Estimates for ideal, clean interfaces

| Compound | Theory | Remark | Result |
|---|---|---|---|
| cubic Ba$_{3}$SnO(100)/face-centered cubic Pt(110) | estimated r2SCAN+rVV10 | - | work of separation per unit area 3.31 J m-2 |
| FeB-type TiB(001)/orthorhombic Na$_{2}$PtO$_{2}$(010) | estimated r2SCAN+rVV10 | this method failed a lab check: work of separation | work of separation per unit area 2.08 J m-2 |
| P63mc Ru7B3(11-20) on Cmcm Pd3S(001) | estimated r2SCAN+rVV10 | - | work of separation per unit area 3.7 J m-2 |
| face-centered cubic Ni(110)/α-Th(111) | estimated r2SCAN+rVV10 | - | work of separation per unit area 4.27 J m-2 |
| face-centered cubic Pt(111)/tetragonal TaRu(101) | estimated r2SCAN+rVV10 | - | work of separation per unit area 5.58 J m-2 |
| P63/mmc AuSn(0001) on Fm-3m CeO2(111) | estimated r2SCAN+rVV10 | this method failed a lab check: work of separation | work of separation per unit area 0.9 J m-2 |
| α-Ga(001)/tetragonal CoPt(001) | estimated r2SCAN+rVV10 | - | work of separation per unit area 3.92 J m-2 |
| rhombohedral Y$_{2}$C(10$\bar{1}$4)/hexagonal WN(10$\bar{1}$0) | estimated r2SCAN+rVV10 | - | work of separation per unit area 2.47 J m-2 |
| cubic YIr$_{2}$(110)/hexagonal Sr(0001) | estimated r2SCAN+rVV10 | - | work of separation per unit area 2.66 J m-2 |
| tetragonal WSi$_{2}$(101)/tetragonal NbP(001) | estimated r2SCAN+rVV10 | - | work of separation per unit area 4.2 J m-2 |
| hexagonal MnSb(10$\bar{1}$0)/orthorhombic BaZnOS(010) | estimated r2SCAN+rVV10 | this method failed a lab check: work of separation | work of separation per unit area 0.47 J m-2 |
| CsCl-type YAg(110)/trigonal SiO$_{2}$(10$\bar{1}$0) | estimated r2SCAN+rVV10 | this method failed a lab check: work of separation | work of separation per unit area 3.36 J m-2 |
| NaCl-type NdS(100)/orthorhombic Sb$_{2}$Se$_{3}$(101) | estimated r2SCAN+rVV10 | this method failed a lab check: work of separation | work of separation per unit area 0.86 J m-2 |
| α-Th(100)/hexagonal WC(10$\bar{1}$0) | estimated r2SCAN+rVV10 | - | work of separation per unit area 3.95 J m-2 |
| rhombohedral TlSbTe$_{2}$(10$\bar{1}$4)/hexagonal BaAgP(10$\bar{1}$0) | estimated r2SCAN+rVV10 | - | work of separation per unit area 0.89 J m-2 |
| hexagonal WC(10$\bar{1}$0)/MAX-phase V$_{2}$GaC(0001) | estimated r2SCAN+rVV10 | - | work of separation per unit area 6.37 J m-2 |
| tetragonal Ta$_{2}$B(001)/cubic Ca(100) | estimated r2SCAN+rVV10 | - | work of separation per unit area 2.41 J m-2 |
| Al(111) on LaAlO3(10−14) (rhombohedral perovskite structure) | estimated r2SCAN+rVV10 | this method failed a lab check: a work of adhesion's change between two substrates | interface separation energy 1.25 J m-2 |
| P-3m1 Ag2F(10-10) on P63/mmc NiSb(10-11) | estimated r2SCAN+rVV10 | - | work of separation per unit area 1.64 J m-2 |
| B2 YbIn(100)/PbFCl-type LaSF(001) | estimated r2SCAN+rVV10 | this method failed a lab check: work of separation | work of separation per unit area 1.17 J m-2 |
| I4/mmm TaNi2(001) on Fm-3m Yb(111) | estimated r2SCAN+rVV10 | - | work of separation per unit area 3.26 J m-2 |
| hexagonal LaCu$_{2}$(0001)/cubic Cs$_{2}$TeBr$_{6}$(111) | estimated r2SCAN+rVV10 | this method failed a lab check: work of separation | work of separation per unit area 1.92 J m-2 |
| orthorhombic PtSi(100)/cubic YN(100) | estimated r2SCAN+rVV10 | this method failed a lab check: work of separation | work of separation per unit area 2.48 J m-2 |
| tetragonal BaAu$_{2}$O$_{4}$(100)/orthorhombic RuAs$_{2}$(010) | estimated r2SCAN+rVV10 | - | work of separation per unit area 2.29 J m-2 |
| chalcopyrite MgGeP$_{2}$(001)/NaCl-type KH(100) | estimated r2SCAN+rVV10 | - | work of separation per unit area 1.12 J m-2 |
| cubic Pd$_{13}$Te$_{3}$(100)/tetragonal InGaP$_{2}$(001) [zincblende (100)] | estimated r2SCAN+rVV10 | this method failed a lab check: work of separation | work of separation per unit area 2.38 J m-2 |
| cubic GaAs(111)B/hexagonal MoSe$_{2}$(0001) | estimated r2SCAN+rVV10 | - | work of separation per unit area 0.32 J m-2 |
| trigonal BiPO$_{4}$(0001)/hexagonal MnTe(0001) | estimated r2SCAN+rVV10 | - | work of separation per unit area 0.84 J m-2 |
| hexagonal FeSn(10$\bar{1}$0)/cubic Na$_{2}$S(111) | estimated r2SCAN+rVV10 | this method failed a lab check: work of separation | work of separation per unit area 0.4 J m-2 |
| orthorhombic K$_{2}$PtS$_{2}$(001)/cubic pyrochlore Ca$_{2}$Ta$_{2}$O$_{7}$(110) | estimated r2SCAN+rVV10 | - | work of separation per unit area 0.53 J m-2 |
| orthorhombic perovskite SrNbO$_{3}$(010)/cubic LuPd(110) | estimated r2SCAN+rVV10 | - | work of separation per unit area 1.96 J m-2 |
| α-Ti$_{3}$AlC$_{2}$(0001)/orthorhombic GdAlO$_{3}$(110) | estimated r2SCAN+rVV10 | this method failed a lab check: work of separation | work of separation per unit area 2.58 J m-2 |